Estimates, from a fitted model

Columns: ML-estimated Debye temperature θ_D [K]; ML-estimated incompressibility [GPa]; ML-estimated atomic volume [Å³]; ML-estimated Young's modulus E [GPa]; ML-estimated thermal conductivity [W/(m K)]
Tl3FeBr5 117, 18.3, 31.9, 20.1, 0.46
CePd2CN2 277, 107, 14.58, 106, 4.2
PrRu2Au2C (I4/mmm, no. 139) 226, 157, 16.60, 142, 9
Ni6Co6Ge 431, 200, 11.11, 206, 52
Pr2Mn2PdC 237, 84, 19.10, 90, 1.9
SrZr6Ge2 289, 86, 22.6, 122, 9
Gd5Tl3Cu12 227, 87, 17.45, 93, 19
K0.25Na0.75CoF3 426, 69, 12.47, 77, 2.4
TaRuGe 278, 220, 15.17, 231, 5.0
LaCu3Nb4O12 477, 160, 12.00, 180, 1.5
HfAsZr 295, 132, 19.36, 185, 15
Ca(LaO2)2 393, 100, 15.76, 135, 2.4
SiSnSb2 (P63/mmc, no. 194) 204, 47.3, 27.0, 61, 17
Sr3NiMnO6 430, 133, 12.98, 170, 1.8
LaNi2P0.3Ge1.7 324, 114, 16.95, 129, 14
Mo4Ge20Te 379, 108, 17.74, 182, 7.4